Estimates for ideal, clean interfaces

{"compound": "hexagonal Zr5Al3C(10-10) on top of cubic InP(110)", "method": "estimated r2SCAN+rVV10", "remark": "this method failed a lab check: work of separation", "W_sep [J m-2]": 2.3}
{"compound": "rhombohedral Ti5Al2C3(0001) on top of cubic InSb(111)A", "method": "estimated r2SCAN+rVV10", "remark": "this method failed a lab check: work of separation", "W_sep [J m-2]": 2.9}
{"compound": "hexagonal Lu(0001) on top of tetragonal Ba4As2O(101)", "method": "estimated r2SCAN+rVV10", "remark": "this method failed a lab check: work of separation", "W_sep [J m-2]": 1.2}
{"compound": "Fm-3m HfC(100) on P-3m1 SrMg2As2(0001)", "method": "estimated r2SCAN+rVV10", "remark": "this method failed a lab check: work of separation", "W_sep [J m-2]": 0.9}
{"compound": "La(001) on OsO2(110)", "method": "estimated r2SCAN+rVV10", "remark": "this method has passed no lab check, and failed one on pairs that react", "W_sep [J m-2]": 4.6}
{"compound": "orthorhombic NbB(010) on top of tetragonal TiAl3(112)", "method": "estimated r2SCAN+rVV10", "W_sep [J m-2]": 3.9}
{"compound": "monoclinic TaSb2(001) on top of cubic V(111)", "method": "estimated r2SCAN+rVV10", "W_sep [J m-2]": 3.9}
{"compound": "cubic Co(111) on top of hexagonal TaSi2(0001)", "method": "estimated r2SCAN+rVV10", "W_sep [J m-2]": 4.5}
{"compound": "orthorhombic TlAgTe(101) on top of orthorhombic KCuO2(010)", "method": "estimated r2SCAN+rVV10", "W_sep [J m-2]": 0.3}
{"compound": "R-3c Al2O3(01-12) on Pnma BaCl2(001)", "method": "estimated r2SCAN+rVV10", "W_sep [J m-2]": 0.7}
{"compound": "hexagonal NbN(10-11) on top of tetragonal TiH2(101)", "method": "estimated r2SCAN+rVV10", "W_sep [J m-2]": 3.1}
{"compound": "Pm-3m ZrRh3(110) on I4/mcm Ta2B(101)", "method": "estimated r2SCAN+rVV10", "W_sep [J m-2]": 6.5}